BaDy2MnO5 (Pnma) / ML-r²SCAN+U / hole effective mass 17.5 mₑ
Ge20H23N3O6S2 (P1) / ML-r²SCAN+rVV10 / hole effective mass 3.4 mₑ
Cd3Li2O4 (C2/m) / ML-DFT-r2SCAN / hole effective mass 1.35 mₑ
Ga10P4S3Se4Zn (P2221), carriers: holes / ML-HSE06 with spin-orbit coupling where it matters, averaged at 300 K, over all directions / average effective mass of holes with the HSE06 hybrid functional 0.62 mₑ
Ca2H6LiTc (P-3m1) / ML-DFT-r2SCAN / hole effective mass 8.2 mₑ
As2Ba4GeK2O3 (P-4m2) / ML-r²SCAN+rVV10 / hole effective mass 0.73 mₑ
Al3Cs2F12Rb (R-3m) / ML-DFT-r2SCAN / hole effective mass 18.4 mₑ
C12H18N2S4 (P21/c) / ML-r²SCAN+rVV10 / hole effective mass 6.2 mₑ
Ba2O8Ti3 (P21) / ML-r²SCAN+U / hole effective mass 6.9 mₑ
Fr2Ba2CdIn2F14 (P2/c) / ML-DFT-r2SCAN / hole effective mass 11.5 mₑ
K5CoPoO2 (P4/mmm) / ML-r²SCAN+rVV10 / hole effective mass 22.1 mₑ
C9H17B10NO (P-1) / ML-r²SCAN+rVV10 / hole effective mass 15.1 mₑ